Task: estimate the ML model of a learned potential result for amorphous As89Zr11 oxide.
Answer: mass density ρm 3.68 g/cm^3

Q: What does ML-DFT (r2SCAN) give for Y2Ir4AlSn3 (space group Cmmm)?
A: The formation energy is -0.68 eV per atom.

Q: What does ML-DFT (r2SCAN) give for Ba2Ta2O7 (space group C2/m) (at 300 K)?
A: The lattice thermal conductivity κ_pure of isotopically pure material is 2.47 W m⁻¹ K⁻¹.

Task: estimate the ML-DFT (r2SCAN) result for a (3 1 -1)-oriented Ba2BiCu2S5 surface (space group C2/m).
Answer: work function φ 4.43 eV